Estimates from a network trained on simulations for materials that may not exist

amorphous Sb21Si36S38Se5; ML-r²SCAN+D3 (remark: a learned potential made the glass); predicted gap without tail states: 1.71 eV
amorphous As72Al21La7 oxide; ML-r2SCAN (remark: a learned potential made the glass); predicted gap with tail states: 3.47 eV
amorphous strontium silicon tantalum oxynitride (Sr₀.₅Si₀.₄Ta₀.₁O₁.₂₄₆N₀.₂₀₃); ML-HSE06 (remark: a learned potential made the glass); predicted gap with tail states: 4.38 eV
amorphous Te₀.₅₄As₀.₄₆; ML-r²SCAN+D3 (remark: a learned potential made the glass); predicted gap without tail states: 0.99 eV
amorphous Ge83Sc17 oxynitride with 26% N; ML-r2SCAN (remark: a learned potential made the glass); predicted gap with tail states: 2.81 eV
amorphous silicon titanium lanthanum oxynitride (Si₀.₄₇Ti₀.₃₃La₀.₂O₁.₀₇₂N₀.₅₅₂); ML-r2SCAN (remark: a learned potential made the glass); predicted gap with tail states: 2.24 eV
amorphous Te₀.₈₈Ge₀.₁₂; ML-r²SCAN+D3 (remark: a learned potential made the glass); predicted gap without tail states: 0.89 eV
amorphous As59Zn37Y4 oxynitride with 40% N; ML-HSE06 (remark: a learned potential made the glass); predicted gap with tail states: 3.24 eV
amorphous Al₀.₄₈Sc₀.₄Si₀.₁₂Ox; ML-HSE06 (remark: a learned potential made the glass); predicted gap with tail states: 5.39 eV
amorphous Si₀.₅₂La₀.₃₈Ti₀.₁Ox; ML-HSE06 (remark: a learned potential made the glass); predicted gap with tail states: 4.99 eV
amorphous Al49S37Sc14 oxynitride with 33% N; ML-HSE06 (remark: a learned potential made the glass); predicted gap with tail states: 4.07 eV
amorphous silicon magnesium titanium oxynitride (Si₀.₆₄Mg₀.₃₁Ti₀.₀₅O₁.₁₂₇N₀.₃₇₆); ML-HSE06 (remark: a learned potential made the glass); predicted gap with tail states: 3.67 eV